Estimated by a model fitted to DFT

Task: estimate the estimated r²SCAN+rVV10 result for L21 Co2MnAl (100)/CsCl-type TlCl (110) (remark: this method failed a lab check: work of separation).
Answer: work of separation 1 J/m²

Q: What does estimated r²SCAN+rVV10 give for Ag(001) on WB(110) (α-MoB structure) (remark: this method has passed no lab check, and failed one on pairs that react)?
A: The work of separation is 2.2 J/m².

Task: estimate the estimated r²SCAN+rVV10 result for C15 HfMo2 (111)/tetragonal MgH2 (101) (remark: this method failed a lab check: work of separation).
Answer: work of separation 2.5 J/m²

Q: What does estimated r²SCAN+rVV10 give for cubic NiAl (110)/triclinic Nb2Se9 (001) (remark: this method failed a lab check: work of separation)?
A: The work of separation is 1.2 J/m².